Rough figures, taken from calculations and perturbed at random.

According to approximate r2SCAN+rVV10 with HSE06 band edges, the VBO (Ag2O3 − In2S3) for an Ag2O3(010) [Fdd2]/In2S3(001) [I41/amd] heterostructure equals -0.60 eV.
With approximate HSE06, the complex binding energy for (Sr_{Hf}-Ta_{Hf}) (q = -3) formed from Sr_{Hf} (q = -2) + Ta_{Hf} (q = -1) (positive = bound) for the strontium-tantalum pair (Sr_{Hf}–Ta_{Hf}) in monoclinic hafnium(IV) oxide (P21/c) is -0.2 eV.
For Sn replacing Al or Ga at the interface of Al0.25Ga0.75N grown on GaN(0001) (areal density 0.95 × 10¹⁴ cm⁻²), the energy to transfer the dopant from the GaN interior to the interface at the approximate r2SCAN level of theory is about 0.0 eV.
Modelling Ca on Al's site next to Ti on Al's site in α-Al2O3 (R-3c) with approximate r2SCAN, one finds that the complex binding energy for (Ca_{Al}-Ti_{Al}) (q = 0) formed from Ca_{Al} (q = -1) + Ti_{Al} (q = +1) (positive = bound) is about 0.9 eV.
Using approximate r2SCAN+rVV10 with HSE06 band edges, we find that the CBO (La2SiO5 − BaO2) for P21/c La2SiO5(10-1) on I4/mmm BaO2(001) is 1.50 eV.
For Be in place of Al or Ga at the interface of AlN on GaN(0001) (2.85×10¹⁴ per cm²), the energy of partitioning from GaN into AlN expected from approximate HSE06 is about -0.2 eV.
This section concerns the carbon-scandium pair (C_{O}–Sc_{Zr}) in monoclinic zirconium(IV) oxide (P21/c), whose metastable E(+/0) - E_VBM in approximate HSE06 is about 3.8 eV.
With approximate HSE06, the migration energy for two-dimensional diffusion in the (0 0 1) plane for P migration by the interstitial mechanism in SiC (P63mc, 4H, charge +3) is about 1.42 eV.
According to approximate HSE06, the metastable E_CBM - E(2+/+) for the nitrogen-zinc pair (N_{O}–Zn_{Al}) in sapphire (aluminum(III) oxide) equals about 6.49 eV.
Entry for the gallium-silicon pair (Ga_{Ge}–Si_{Ge}) in rutile germanium(IV) oxide: approximate HSE06 complex binding energy for neutral pair from neutral constituents (positive = bound) = about -0.1 eV.
The approximate r2SCAN result for the E_m (3D) of Ni_{i} diffusion in zinc-blende gallium monoarsenide (F-43m, charge state +1, unpaired electrons: 1) is 0.14 eV.
For the energy to transfer the dopant from the GaN interior to the interface of substitutional S on the N site at the In0.25Ga0.75N/GaN(0001) interface (areal density 2.85 × 10¹⁴ cm⁻²), approximate r2SCAN yields -0.53 eV.
If you need the E_CBM - E(+/0) for substitutional nitrogen (N_{Ge}) in diamond-cubic germanium, approximate HSE06 gives 0.41 eV.
For a Σ11(332) grain boundary in Rh, second form, with C in hole 1 and S for its roomy atom and C for its tight atom, we find the approximate r2SCAN GB segregation energy E_seg per defect to be about -0.37 eV.
The table lists the approximate HSE06 complex binding energy for Fermi level at the host's own trapped hole's level (positive = bound) for the fluorine-tin pair (F_{O}–Sn_{In}) in bixbyite diindium trioxide (Ia-3) as about -0.74 eV.
Approximate r2SCAN puts the energy to transfer the dopant from the AlAs interior to the interface for interstitial F at the AlAs/GaAs(001) interface (areal density 0.78 × 10¹⁴ cm⁻²) at -0.15 eV.
